Machine-learning estimates, not calculations

| Formula | System | Theory | Reaction energy gain for Be_Si(-1) + Ge_Si(0) → Be_Si–Ge_Si(-1) [eV] |
|---|---|---|---|
| 3C-SiC | germanium replacing a silicon atom beside beryllium on the silicon site | ML-estimated HSE06 | -0.03 |